# ML estimates (not simulated directly)

ML-HSE06 hybrid DFT run on YSbS3 [No. 14] finished: predicted SOC-corrected band gap = 2.12 eV
ML-r2SCAN+SOC run on MgCeAs2 [No. 166] finished: CB spin splitting = 0.0 meV
ML-r2SCAN shifted to the HSE06 gap run on Ca2SnS3 [No. 164] finished: predicted absorption edge offset above Eg = 0.334 eV
ML-r2SCAN+U and HSE06 run on YbBi2FeO6 [No. 146] finished: double refraction = 0.091